Surrogate-model predictions

- orthorhombic ScAlN2(010) [wurtzite (10-10)] with a cubic TmAu(100) overlayer: ML-estimated r²SCAN+rVV10 (remark: this method failed a lab check: work of separation) work of separation 2.17 J/m²
- body-centered cubic Li(110) with a hexagonal YB2(11-20) overlayer: ML-estimated r²SCAN+rVV10 work of separation 1.68 J/m²
- I4/mcm Fe2B(001) on R-3 BaSnF6(10-10): ML-estimated r²SCAN+rVV10 (remark: this method failed a lab check: work of separation) work of separation 0.85 J/m²
- rhombohedral CuInO2(01-12) with a rhombohedral RbErO2(0001) overlayer: ML-estimated r²SCAN+rVV10 work of separation 0.56 J/m²
- tetragonal SrS2(001) with a cubic RuAl(110) overlayer: ML-estimated r²SCAN+rVV10 (remark: this method failed a lab check: work of separation) work of separation 2.65 J/m²
- rhombohedral RbLuSe2(0001) with a rhombohedral BaNiF6(11-20) overlayer: ML-estimated r²SCAN+rVV10 work of separation 0.74 J/m²
- cubic PbS(110) with a cubic Mo3Si(110) overlayer: ML-estimated r²SCAN+rVV10 (remark: this method failed a lab check: work of separation) work of separation 2.45 J/m²
- Fddd TiSi2(001) on R-3m Sb2Te2Se(0001): ML-estimated r²SCAN+rVV10 (remark: this method failed a lab check: work of separation) work of separation 0.74 J/m²
- tetragonal YPO4(100) with a layered hexagonal MgMoN2(10-10) overlayer: ML-estimated r²SCAN+rVV10 work of separation 0.86 J/m²
- Pm-3m LaMg(100) on Fm-3m Pb(111): ML-estimated r²SCAN+rVV10 work of separation 1.79 J/m²
- film of Sb(0001) on PbWO4(101): ML-estimated r²SCAN+rVV10 (remark: this method failed a lab check: a work of adhesion's change between two substrates) work of separation 0.24 J/m²
- orthorhombic Sr3Sn2O7(100) with a cubic YPt3(110) overlayer: ML-estimated r²SCAN+rVV10 (remark: this method failed a lab check: work of separation) work of separation 1.42 J/m²
- CuAu(101) on Nb2C(01−12) (anti-CdI2 structure): ML-estimated r²SCAN+rVV10 (remark: this method has passed no lab check, and failed one on pairs that react) work of separation 3.07 J/m²
- cubic SrPd2(100) with a MgCu2-type HfMo2(100) overlayer: ML-estimated r²SCAN+rVV10 work of separation 4.1 J/m²
- orthorhombic YF3(010) with a half-Heusler YPtSb(100) overlayer: ML-estimated r²SCAN+rVV10 work of separation 0.59 J/m²
- P63/mmc Mg(0001) on Cmc21 Cs2S3(010): ML-estimated r²SCAN+rVV10 (remark: this method failed a lab check: work of separation) work of separation 0.32 J/m²
- B2 NdCd(110) with a monoclinic Ni3Sn4(001) overlayer: ML-estimated r²SCAN+rVV10 work of separation 2.14 J/m²
- cubic ScN(100) with an orthorhombic CsS(011) overlayer: ML-estimated r²SCAN+rVV10 work of separation 0.35 J/m²
- orthorhombic PtGe(101) with a cubic Fe(110) overlayer: ML-estimated r²SCAN+rVV10 work of separation 3.52 J/m²
- film of Cu3Au(111) on TiSi-ended Ti5Si3(0001): ML-estimated r²SCAN+rVV10 (remark: this method has passed no lab check, and failed one on pairs that react) work of separation 2.84 J/m²
- orthorhombic ZnSb(100) with a tetragonal LiOH(001) overlayer: ML-estimated r²SCAN+rVV10 work of separation 0.14 J/m²
- ε-GaSe(0001) with a cubic SrTe(100) overlayer: ML-estimated r²SCAN+rVV10 work of separation 0.26 J/m²
- rhombohedral RbNdS2(10-11) with a tetragonal WSi2(110) overlayer: ML-estimated r²SCAN+rVV10 (remark: this method failed a lab check: work of separation) work of separation 0.79 J/m²
- cubic ThO2(110) with a body-centered cubic V(110) overlayer: ML-estimated r²SCAN+rVV10 (remark: this method failed a lab check: work of separation) work of separation 1.72 J/m²
- cubic TiRu(110) with a trigonal Ag2F(10-10) overlayer: ML-estimated r²SCAN+rVV10 work of separation 3.01 J/m²
- trigonal CaZn2As2(0001) with a Cu3Au-type HfIr3(111) overlayer: ML-estimated r²SCAN+rVV10 (remark: this method failed a lab check: work of separation) work of separation 2.29 J/m²
- P63/mmc MoSe2(0001) on Pmn21 Cu3PSe4(010): ML-estimated r²SCAN+rVV10 work of separation 0.26 J/m²
- cubic RbI(110) with a cubic Si(110) overlayer: ML-estimated r²SCAN+rVV10 work of separation 0.41 J/m²
- tetragonal SrO2(001) with a mullite-type Bi2Al4O9(001) overlayer: ML-estimated r²SCAN+rVV10 work of separation 0.46 J/m²
- hexagonal Ta2AlC(0001) with a rhombohedral Ti8C5(0001) overlayer: ML-estimated r²SCAN+rVV10 work of separation 6.31 J/m²
- cubic CuI(110) with a cubic V3Si(110) overlayer: ML-estimated r²SCAN+rVV10 (remark: this method failed a lab check: work of separation) work of separation 2.18 J/m²
- B2 SmRh(111) with a cubic YZn(110) overlayer: ML-estimated r²SCAN+rVV10 work of separation 2.86 J/m²